Predictions of a model fitted to DFT for real and hypothetical materials (not first-principles results).

ML-r2SCAN run on GaZn6B (space group P6_3/mmc, No. 194) finished: shear modulus G = 33 GPa
ML-r2SCAN+rVV10 with HSE06 band edges run on monolayer MoSSe (S side down) on PdTe2 (remark: this method failed a lab check) finished: n-type SBH = 0.5 eV
ML-r2SCAN+rVV10 run on CsLaSiS4 (space group P21/m), temperature: 300 finished: mean κ_lat at 300 K with no phonon–isotope scattering (r2SCAN phonon BTE) = 0.8 W/(m·K)
ML-r2SCAN+U run on Mo4Cu4Fe6Sr2O15 (space group P-1, No. 2) (remark: without LO-TO splitting) finished: maximum zone-center phonon frequency (no LO-TO splitting) = 689 1/cm
ML-HSE06 run on BeRa2BO5 (space group P4mm, No. 99) finished: predicted band-gap energy = 0.3 eV
ML-r2SCAN+rVV10 run on orthorhombic calcium hydride (001) covered by rhombohedral boron subphosphide (10-11) (remark: this method failed a lab check) finished: ideal work of separation (W_sep) = 1.9 J m⁻²
ML-r2SCAN with HSE06 band edges run on RbAlSiO4 (space group Pna21), interstitial H, in the growth that favours it most (remark: further charges may be stable) finished: defect formation energy with EF halfway between the VBM and CBM = 1.3 eV
ML-r2SCAN+rVV10 with HSE06 band edges run on hexagonal technetium (0001)/monoclinic lithium orthotantalate (001), coincidence cell 2 (remark: this method failed a lab check) finished: n-type SBH = 2.1 eV
ML-HSE06 run on Pt2CsTe3 (space group R-3m, No. 166) finished: clamped-ion dielectric permittivity ε(∞) = 10
ML-r2SCAN run on Ag3Au2Li (space group I222, No. 23) finished: predicted band-gap energy = 0.0 eV
ML-r2SCAN run on AlInSe3 (space group P6_1, No. 169), (11-20) surface plane finished: ionization potential = 6.1 eV
an ML model of a learned potential run on a-Si0.7Sc0.17Ta0.13O1.42N0.38 finished: volumetric mass density = 3.4 g cm⁻³
ML-r2SCAN run on ScSn2/gallium nitride (10-10) Schottky contact finished: interfacial energy per unit area (γ_int) = 0.1 J m⁻²
ML-HSE06+SOC run on gallium nitride/In0.25Al0.125Ga0.625N heterojunction on AlN(0001) (remark: this method failed a lab check) finished: valence band offset ΔEv (positive if lower in the second layer) = -0.3 eV
ML-r2SCAN run on Sn4AgNiSr2 (space group Amm2, No. 38) finished: heat of formation = -0.5 eV per atom
ML-r2SCAN+D4 run on SnAsSe2S (space group Pmmm, No. 47) finished: heat of formation = -0.2 eV per atom